Estimates, from a fitted model

compound | ML-estimated workfunction [eV]
Pt2Ge | 5.10